Estimates, from a fitted model

# ML-estimated Debye temperature [K]
AlTl, 131
PrCo4B4, 571
SrRu4Ni12, 384
La₁₆Ta₄Pd₃, 144
Co(HMoO₃)₂, 443
Eu₃V₂Se₇ (#173), 203
NSb₂, 242
SrFe2In9, 208
Rb₂Y₂Si₃Pd, 251
Ta₀.₈Cu₀.₂, 267
TaAl4IrSi2, 393
MgRh₀.₂₄Ir₀.₇₆Ge, 279
BaV₆S₈, 382
TaNiSi, 412
Hf₂ZrCo₄Sb₄, 356
N₁.₉O₀.₁H₈OsBr₆, 172
In₂Se₅, 174
TaHg₃S₁.₇₂Se₂.₂₈, 129
SSb₃, 203
SbSe₂, 172
Tl3VO4, 156
Y3CoCu5, 253
PrPdSn₂ (#63), 228
TlSb2, 133